# Surrogate-model predictions (not simulated directly)

Formula  Method  Remark  Work of separation [J/m²]
rhombohedral NaInSe₂(01-12) covered by orthorhombic CaAg(111), coincidence cell 2  ML-r2SCAN+rVV10  this method failed a lab check  1.33
hexagonal AuSn(10-10) covered by tetragonal Ti₅Si₄(100)  ML-r2SCAN+rVV10  this method failed a lab check  2.50
P4/mmm MnGa(001) on P63mc MoN(11-20)  ML-r2SCAN+rVV10  this method failed a lab check  3.76
cubic AgCl(110) covered by cubic SiC₂N₄(110), coincidence cell 3  ML-r2SCAN+rVV10  this method failed a lab check  0.45
Fm-3m TaN(100) on P-3m1 La2O3(0001)  ML-r2SCAN+rVV10  this method failed a lab check  1.60
rhombohedral CrCl₃(0001) covered by orthorhombic Sr₃P₄(010)  ML-r2SCAN+rVV10  this method failed a lab check  0.63
tetragonal ThOTe(001) covered by orthorhombic Ru₅Si₃(010)  ML-r2SCAN+rVV10  this method failed a lab check  1.22
cubic LiI(111) covered by orthorhombic CsO(010)  ML-r2SCAN+rVV10  this method failed a lab check  0.60
orthorhombic CsPbBr₃(010) covered by orthorhombic WP₂(111), coincidence cell 2  ML-r2SCAN+rVV10  this method failed a lab check  0.72
trigonal SiO₂(10-11) covered by rhombohedral Sr₂NBr(0001), coincidence cell 3  ML-r2SCAN+rVV10  this method failed a lab check  1.24
P-3m1 MgBr2(0001) on Cmc21 Zn2PN3(100)  ML-r2SCAN+rVV10  this method failed a lab check  0.29
cubic AlSb(111)B covered by tetragonal ZrSiSe(001)  ML-r2SCAN+rVV10  this method failed a lab check  0.44
orthorhombic Pb₂OClF(010) covered by hexagonal V₂AlC(0001)  ML-r2SCAN+rVV10  this method failed a lab check  1.49
hexagonal SrAgP(10-10) covered by tetragonal NbRu(101)  ML-r2SCAN+rVV10  this method failed a lab check  2.09
P63/mmc Sr(0001) on I4/mcm CuAl2(110)  ML-r2SCAN+rVV10  this method failed a lab check  1.76
trigonal TiS₂(0001) covered by hexagonal Li₃P(10-10)  ML-r2SCAN+rVV10  this method failed a lab check  0.72
Fm-3m DyH2(111) on Fm-3m Li2O(111)  ML-r2SCAN+rVV10  this method failed a lab check  0.40
TiAl3-type NbGa₃(101) covered by tetragonal Pt₂Si(101)  ML-r2SCAN+rVV10  this method failed a lab check  2.97
R-3c Zr3O(0001) on R-3m CdCN2(01-12), fit 2  ML-r2SCAN+rVV10  this method failed a lab check  2.93
tetragonal PbTiO₃(100) covered by hexagonal C(0001)  ML-r2SCAN+rVV10  this method failed a lab check  0.43
rhombohedral Bi(0001) covered by tetragonal Mn₃Ga(001)  ML-r2SCAN+rVV10  this method failed a lab check  1.39
hexagonal WB₂(10-12) covered by cubic YSb(100)  ML-r2SCAN+rVV10  this method failed a lab check  1.82
tetragonal Ca₄Sb₂O(001) covered by face-centered cubic Pb(100)  ML-r2SCAN+rVV10  this method failed a lab check  0.65
tetragonal Ag₂BaGeS₄(001) covered by orthorhombic RuP₂(010)  ML-r2SCAN+rVV10  this method failed a lab check  0.79